Surrogate-model predictions

crystal  functional  remark  work of interfacial separation [J m⁻²]
Cmcm Hf3AlN (010)/I4/m Ta4N5 (100) interface  ML-predicted r²SCAN+rVV10  -  3.8
Fm-3m GdSb (100)/Fm-3m Pd (100) interface  ML-predicted r²SCAN+rVV10  -  3.1
I4/m Nb4N5 (100)/Im-3m Mo (100) interface  ML-predicted r²SCAN+rVV10  -  3.8
Pnma Ca2GeO4 (010)/I-42d CuAlS2 (110) interface  ML-predicted r²SCAN+rVV10  -  1.2
I41/a SrWO4 (001)/P-31m BaSb2O6 (10-11) interface  ML-predicted r²SCAN+rVV10  -  1
Pnnm PtGe2(010) on I-42d AgAlS2(103)  ML-predicted r²SCAN+rVV10  this method failed a lab check: work of separation  0.8
P63/mmc PtSb (10-10)/Pm-3m TmMg (100) interface  ML-predicted r²SCAN+rVV10  -  2.9
Pm-3n Nb3Pt (111)/Pm-3m Ni3Si (111) interface  ML-predicted r²SCAN+rVV10  -  4.2